crystal  theory  remark  n-type SBH [eV]
monolayer BiOCl on IrO2(110)  ML-r2SCAN+rVV10 with HSE06 band edges  this method failed a lab check  0.33